These notes report only estimates from a machine-learned model of what the named methods would give, not calculations or measurements. Some random noise has been added.

The interface segregation energy (referenced to the dopant inside the semiconductor, negative if the best interface site attracts it) obtained with ML-estimated r2SCAN for Zn substituting for Si at the interface between Ni3Ge (Cu3Au type) and Si(001) (remark: an idealized interface) is -2.4 eV.
For an interface between NiSi2 (fluorite type) and SiGe(001) containing a single Ta interstitial (remark: an idealized interface), the ML-estimated r2SCAN best-site segregation energy is -2.91 eV.
Within ML-estimated r2SCAN, the film-substrate work of separation (including relaxation, with the impurity remaining on the surface where it is more stable) for the Ir(001)/Fe2P-type Pd2Si(10-11) interface after the addition of an amount of Si equivalent to 0.67 ML (remark: not checked against measurements) comes to about 2.1 J/m2.
In the case of interstitial S located at the Si(001)/Na (bcc) boundary (remark: an idealized interface), the segregation energy (dopant energy at the best interface site minus that inside the semiconductor) from ML-estimated r2SCAN is about -4.2 eV.
Evaluating the interfacial dopant segregation energy for one Ag atom in an interstitial position at the interface that Si(001) forms with Hf4CuSi4 (relaxed from COD 7213544) (remark: an idealized interface) with ML-estimated r2SCAN gives -2.5 eV.
The ML-estimated r2SCAN value of the solute segregation energy (energy with the dopant at its preferred interface site less that with it in the semiconductor) for the Zr_i defect at the buried interface of Al-covered Si(110) (remark: an idealized interface) is about -2.21 eV.
For the relaxed film-substrate work of separation of the Sb(0001)/Ta-ended ε-Fe2N-type Ta2N(0001) stack with C impurities at 4.1e14 cm⁻² between the layers (remark: not checked against measurements), ML-estimated r2SCAN yields 1.5 J/m².
The predicted bulk-to-interface transfer energy (dopant energy at the best interface site minus that in the semiconductor) for the amorphous SiO1.22N0.52/SiGe(001) interface with a single B interstitial (remark: an idealized interface; a learned potential made the glass), using ML-estimated r2SCAN, is -4.4 eV.
For an overlayer of Au(001) on TaC(001) (rock salt structure) with S at a coverage of 1/3 ML at the buried interface (remark: this method has passed no lab check, and failed one on pairs that react), ML-estimated r2SCAN+rVV10 gives the work of separation as 1.3 J/m2.
We report the ML-estimated r2SCAN interfacial segregation energy (energy at the preferred interface site, taking the semiconductor interior as zero) for C at an interstitial site at an interface site in the Pb/Si(110) stack (remark: an idealized interface) as -1.64 eV.
